Surrogate-model predictions

We ran ML-predicted DFT-HSE06 on a complex of an interstitial H atom and Y-site Cu in cubic Y2O3 (space group Ia-3) and found that its E_b for Cu_Y[2-] + H_i[+] ⇌ (Cu_Y-H_i)[-] (positive = bound) is 1.45 eV.
We ran ML-predicted DFT-HSE06 on a complex of Al-site Y and Al-site Hf in α-Al2O3 (space group R-3c) and found that its E_b for Hf_Al[+] + Y_Al[0] ⇌ (Hf_Al-Y_Al)[+] (positive = bound) is 0.19 eV.
When P on Si's site next to Sb on Si's site in 4H-SiC (space group P63mc) is calculated with ML-predicted DFT-HSE06, the E_b for P_Si[+] + Sb_Si[+] + 2 e⁻ ⇌ (P_Si-Sb_Si)[0] (positive = bound) is 0.15 eV.
When a complex of Mg-site Zn and Mg-site P in MgO is calculated with ML-predicted DFT-HSE06, the E_b for neutral pair from neutral constituents (positive = bound) is 0.53 eV.
We ran ML-estimated DFT-HSE06 on a complex of Al-site Sn and Al-site Nb in AlN and found that its E_b for Nb_Al[2+] + Sn_Al[+] ⇌ (Nb_Al-Sn_Al)[3+] (positive = bound) is -1.02 eV.
When interstitial Cl next to interstitial N in zinc-blende GaAs (space group F-43m) is calculated with estimated DFT-HSE06, the E_b for Cl_i[+] + N_i[0] ⇌ (Cl_i-N_i)[+] (positive = bound) is 0.8 eV.
We ran ML-predicted DFT-HSE06 on a complex of O-site F and Hf-site Ag in monoclinic HfO2 (space group P21/c) (remark: shallow levels aren't counted) and found that its (0/-) thermodynamic transition level above the valence band edge is 1.46 eV.
When a complex of P on the In site and In-site Ag in InP is calculated with surrogate DFT-HSE06 (remark: shallow levels aren't counted), the (+/0) thermodynamic transition level above the valence band edge is 0.15 eV.
We ran surrogate DFT-HSE06 on a complex of an interstitial K atom and an O monovacancy in alpha-quartz SiO2 (remark: shallow levels aren't counted) and found that its (+/0) thermodynamic transition level above the valence band edge is 6.05 eV.
When a complex of Ga-site Cu and Ga-site Be in GaSb is calculated with ML-estimated DFT-HSE06 (remark: shallow levels aren't counted), the (2-/3-) thermodynamic transition level above the valence band edge is 0.5 eV.
We ran estimated DFT-HSE06 on In on Mo's site next to La on Mo's site in 2H-MoS2 (space group P63/mmc) and found that its E_b for E_F at the VBM (positive = bound) is 0.94 eV.
When interstitial Co (Co_i) diffusion in bixbyite In2O3 (net charge 0) is calculated with surrogate DFT-HSE06, the migration barrier is 0.73 eV.
When a complex of Ga-site Zr and N-site Cl in GaN is calculated with ML-DFT-HSE06, the E_b for Cl_N[0] + Zr_Ga[+] ⇌ (Cl_N-Zr_Ga)[+] (positive = bound) is 0.24 eV.
We ran ML-estimated DFT-HSE06 on vacancy-assisted diffusion of substitutional S on O sites in rutile SnO2 (net charge 0) and found that its migration barrier is 3.16 eV.
When In on Ga's site next to a vacancy of P in zinc-blende GaP (space group F-43m) is calculated with estimated DFT-HSE06 (remark: shallow levels aren't counted), the (2-/3-) thermodynamic transition level below the conduction band edge is 0.12 eV.
When a complex of Si-site Sb and Si-site Li in zinc-blende SiGe (space group F-43m) (ordered alloy) is calculated with ML-estimated DFT-HSE06 (remark: shallow levels aren't counted), the (-/2-) thermodynamic transition level above the valence band edge is 0.59 eV.